Estimated by a model fitted to DFT

| Crystal | Theory | Ideal work of separation [J/m²] |
|---|---|---|
| Ru (10-11) on top of HfB2 (0001) | ML-predicted r²SCAN+rVV10 | 5.98 |